Crystal; Functional; Remark; Electron barrier [eV]
Pnma NiGe(101) on Pnma Sr3SiO(100); ML-r²SCAN+rVV10 with HSE06 band edges; this method failed a lab check; 0.73
film of YSe(100) on Y2Ti2O7(100); ML-r²SCAN+rVV10 with HSE06 band edges; this method failed a lab check; 0.39
Cmcm TaB(010) on P-3m1 MgAl2C2(10-11), fit 2; ML-r²SCAN+rVV10 with HSE06 band edges; this method failed a lab check; 1.07
film of RuO2(101) on MgTe(10-10); ML-r²SCAN+rVV10 with HSE06 band edges; this method failed a lab check; 2.32
film of Nb3Sn(100) on CdSiAs2(101); ML-r²SCAN+rVV10 with HSE06 band edges; this method failed a lab check; 0.79
film of Ta(110) on SrTiO3(110); ML-r²SCAN+rVV10 with HSE06 band edges; this method failed a lab check; 0.08
P4/mmm MnAl(201) on R-3m Bi4Te3(10-11); ML-r²SCAN+rVV10 with HSE06 band edges; this method failed a lab check; -0.02
film of Pd3S(111) on B6P(10-11); ML-r²SCAN+rVV10 with HSE06 band edges; this method failed a lab check; 1.71
film of Y2BiO2(103) on Te(10-10); ML-r²SCAN+rVV10 with HSE06 band edges; this method failed a lab check; 0.31
film of FeCo(110) on Cu2CdSnS4(001); ML-r²SCAN+rVV10 with HSE06 band edges; this method failed a lab check; 0.44
film of Zr2Ni(110) on PbPo(100); ML-r²SCAN+rVV10 with HSE06 band edges; this method failed a lab check; -0.11
Pnma SrNbO3(100) on F-43m ZnS(110); ML-r²SCAN+rVV10 with HSE06 band edges; this method failed a lab check; 0.78
film of HfC(100) on Bi2SiO5(110); ML-r²SCAN+rVV10 with HSE06 band edges; this method failed a lab check; 1.16
film of HfH2(112) on Si(100); ML-r²SCAN+rVV10 with HSE06 band edges; this method failed a lab check; 0.56
Fd-3m YNi2(111) on P63/mmc SrIn2P2(0001); ML-r²SCAN+rVV10 with HSE06 band edges; this method failed a lab check; 0.81
film of ScAl3(110) on RbBr(110); ML-r²SCAN+rVV10 with HSE06 band edges; this method failed a lab check; 1.01
film of Ni5Ge3(100) on MgTe(10-10); ML-r²SCAN+rVV10 with HSE06 band edges; this method failed a lab check; 1.77
P63/mmc Zr(10-11) on I4/mmm Ba2PbO4(001); ML-r²SCAN+rVV10 with HSE06 band edges; this method failed a lab check; -0.37
film of TaB(010) on LuVO4(100); ML-r²SCAN+rVV10 with HSE06 band edges; this method failed a lab check; 0.42
film of NiAs(10-10) on GaPO4(10-10); ML-r²SCAN+rVV10 with HSE06 band edges; this method failed a lab check; 1.15
film of ScPd3(100) on Te(10-10); ML-r²SCAN+rVV10 with HSE06 band edges; this method failed a lab check; 0.31
film of In(001) on hexagonal CdS(10-10); ML-r²SCAN+rVV10 with HSE06 band edges; this method failed a lab check; 0.37
film of TiTe2(0001) on LaSF(101), coincidence cell 3; ML-r²SCAN+rVV10 with HSE06 band edges; this method failed a lab check; 0.92
film of HfC(100) on TiO2(101) (I41/amd); ML-r²SCAN+rVV10 with HSE06 band edges; this method failed a lab check; 0.19